Surrogate-model predictions

Crystal; Functional; Remark; Work of separation [J/m²]
Be (0001) on niobium monoxide-structured NbO (110); ML-estimated r2SCAN+rVV10; this method has passed no lab check, and failed one on pairs that react; 2.89
NbB₂ (101̄1)/BaBiO₃ (010) interface; ML-estimated r2SCAN+rVV10; this method failed a lab check: work of separation; 2.57
Zr₃AlN (021)/TiSi₂ (010) (Cmcm) interface; ML-estimated r2SCAN+rVV10; -; 3.84
SiO₂ (100) (I4̄2d)/TeO₂ (100) interface; ML-estimated r2SCAN+rVV10; -; 2.35
Pnma Co2Si(100) on Pm-3n Mo3Ge(100); ML-estimated r2SCAN+rVV10; -; 5.54
Cmc21 SrBi2Ta2O9(100) on F-43m ZnSe(100); ML-estimated r2SCAN+rVV10; -; 1.3
Pm-3m Na3OCl(100) on P4/nmm NaMgAs(001); ML-estimated r2SCAN+rVV10; -; 1.04
TiIr₃ (111)/K₂Se (111) interface; ML-estimated r2SCAN+rVV10; this method failed a lab check: work of separation; 0.84
Ni₃Si (110)/HgCdO₂ (100) interface; ML-estimated r2SCAN+rVV10; this method failed a lab check: work of separation; 2.04
FeRh (110)/Nb₂GaC (0001) interface; ML-estimated r2SCAN+rVV10; -; 4.69
La(111) on TaSi2(10−11) (C40 structure); ML-estimated r2SCAN+rVV10; this method has passed no lab check, and failed one on pairs that react; 2.84
P4/mmm TiAl(101) on I4/mcm Co2B(101); ML-estimated r2SCAN+rVV10; -; 4.76
TbN (100)/Cu₂CdSnS₄ (001) interface; ML-estimated r2SCAN+rVV10; -; 0.98
Ga (111)/KDyS₂ (101̄4) interface; ML-estimated r2SCAN+rVV10; this method failed a lab check: work of separation; 0.83
In (001)/Te₂SO₇ (110) interface; ML-estimated r2SCAN+rVV10; this method failed a lab check: work of separation; 0.52
P63/mmc Ti2AlN(0001) on Fm-3m Al(111); ML-estimated r2SCAN+rVV10; -; 3.98
CaF₂ (111)/CsN₃ (100) interface; ML-estimated r2SCAN+rVV10; -; 0.37
SrMg (110)/MnO₂ (110) interface; ML-estimated r2SCAN+rVV10; this method failed a lab check: work of separation; 3.11
Co₂MnSi (110)/Ho (101̄0) interface; ML-estimated r2SCAN+rVV10; -; 3.36
Zr₅Si₃ (101̄0)/LuNiSb (110) interface; ML-estimated r2SCAN+rVV10; this method failed a lab check: work of separation; 2.79
orthorhombic perovskite BaTiO₃ (100)/SrTiO₃ (110) interface; ML-estimated r2SCAN+rVV10; -; 1.45
Fm-3m ZrN(100) on Fm-3m LaMg3(111); ML-estimated r2SCAN+rVV10; -; 1.63
Na₃OCl (110)/SiO₂ (100) (I4̄2d) interface; ML-estimated r2SCAN+rVV10; -; 1
TiRu (110)/SrPd₂ (100) interface; ML-estimated r2SCAN+rVV10; -; 3.01